Estimates, from a fitted model

Table. ML-estimated bandgap [electron volts].
SrAg(BS2)3 2.85
Ga4CdSb4Se 0.80
WS0.9Se1.1 1.79
ZnLiRbSe2 3.01
RhYbBa3O6 2.16
GdSc0.98In0.02S3 2.05
LiPrO2 4.83
ZnCs2Si3S8 4.23